a-Zr–Fe–Nb–B (21 at.% Zr, 19 at.% Fe, 9 at.% Nb and 51 at.% B) / ML-r²SCAN (remark: a learned potential made the glass) / density: 6.43 g/cm3
CaGa2As2(10-14) [R-3m]/Cu3TaS4(100) [P-43m] / ML-r2SCAN+rVV10 with HSE06 band edges / ΔEv (CaGa2As2 relative to Cu3TaS4): 2.70 eV
Ta3V8Ir in R3m, (11-23) surface / an ML model of the study of adsorption in HSE06 (starting from r2SCAN+rVV10's structures) / adsorption energy E_ads of O at the HSE06 level: -2.98 eV
CaYCuS3 in Cmcm, No. 63 / ML-r²SCAN / electron effective mass: 0.73 m_0
NbTe2–6H-SiC(0001) interface / ML-r2SCAN with HSE06 band edges (remark: this method failed a lab check) / electron injection barrier: 0.31 eV
Pd, isolated Ca solute atom / ML-r²SCAN / solution energy relative to the elemental solute: -1.88 eV
CaZn2N2 in I4/mcm / ML-r²SCAN / r2SCAN electronic dielectric constant: 7.03
K0.5Na0.5Nb0.5Sb0.5O3/LaScO3 heterojunction, pseudomorphic on SrTiO3(001) / an ML model of a dielectric-dependent hybrid + spin-orbit coupling (remark: this method failed a lab check) / ΔEc (LaScO3 relative to K0.5Na0.5Nb0.5Sb0.5O3): 1.87 eV